ML-r²SCAN predicts that the (021) surface plane of SrMg3O4 (space group No. 65) has a H adsorption energy (r2SCAN) of 0.86 eV.
ML-r2SCAN+rVV10 gives a-B2O3-SiO2-CaO (molar ratio 33.3:45.3:21.3) (remark: a learned potential made the glass) a formation energy relative to the pure elements of -2.83 eV/atom.